Surrogate-model predictions

At the surrogate DFT-HSE06 level, the Na-Ga pair (Na_i–Ga_Si) in 4H-carborundum shows a binding energy (positive if they attract) (Fermi level at mid-gap) of 0.67 eV.
At the surrogate DFT-HSE06 level, the Zr-Te pair (ZrGa–TeO) in beta-gallium sesquioxide shows a binding energy (positive if they attract) (Fermi level at mid-gap) of -0.23 eV.